monoclinic Sb₅Se (Cm), (201̄) slab by ML-r²SCAN -> work function 4.39 eV
orthorhombic Ca₃Ga₂Ge₃ (Pnma), (011) slab by ML-r²SCAN -> work function 3.11 eV
orthorhombic Ta₆Si₅ (Ibam), (101) slab by ML-r²SCAN -> work function 4.30 eV
orthorhombic ScW₃B₄ (Pmm2), (001) slab by ML-r²SCAN -> work function 3.67 eV
hexagonal LaGaC₃ (P6/mmm), (112̄1) slab by ML-r²SCAN -> work function 2.78 eV
Ca4RbS5 (I4/mmm), (101) surface by ML-r²SCAN -> work function 4.25 eV
NbMn4Sn (F-43m), (110) surface by ML-r²SCAN -> work function 4.03 eV
Pr2Mg4Zr2Zn6Ru (P4mm), (100) surface by ML-r²SCAN -> work function 3.70 eV
hexagonal NaMoN₂ (P6₃/mmc), (101̄3) slab by ML-r²SCAN -> work function 2.88 eV
tetragonal MnAuHg (I4mm), (001) slab by ML-r²SCAN -> work function 4.34 eV
tetragonal Ag₁₄ZnAl (P4₂mc), (106) slab by ML-r²SCAN -> work function 4.48 eV
LaCoP2 (P4/nmm), (100) surface by ML-r2SCAN+rVV10 -> work function 3.64 eV